Neural-network predictions for possibly hypothetical materials (not calculations).

At the ML-DFT-r2SCAN level, Sr4AlVGe6Ir4Pd4 (space group Pmm2) shows an intraband plasma frequency of 2.61 eV.

At the ML-DFT-r2SCAN level, Cu8Cr2Sc3YGe6 (space group P63/mmc) shows an intraband plasma frequency of 1.99 eV.

According to ML-DFT-r2SCAN, Ni2Ti4B (space group Fd-3m) has an intraband plasma frequency of 1.64 eV.

According to ML-DFT-r2SCAN, IrHgCuInZr4 (space group P-42m) has an intraband plasma frequency of 3.13 eV.

According to ML-DFT-r2SCAN, Zr3CS (space group Cmcm) has an intraband plasma frequency of 2.87 eV.

At the ML-DFT-r2SCAN level, Sn4V3TaAs (space group I4mm) shows an intraband plasma frequency of 2.20 eV.

At the ML-DFT-r2SCAN level, BiZr6Mg (space group Amm2) shows an intraband plasma frequency of 2.22 eV.

According to ML-DFT-r2SCAN, GdFe5 (space group C2/m) has an intraband plasma frequency of 3.73 eV.

According to ML-DFT-r2SCAN, RuCoYSi2 (space group I-4m2) has an intraband plasma frequency of 4.55 eV.

According to ML-DFT-r2SCAN, NiCo2Cr (space group R-3m) has an intraband plasma frequency of 3.28 eV.

According to ML-DFT-r2SCAN, Co2AlLa2 (space group Immm) has an intraband plasma frequency of 2.68 eV.

At the ML-DFT-r2SCAN level, CuPtTiMg (space group P-1) shows an intraband plasma frequency of 3.03 eV.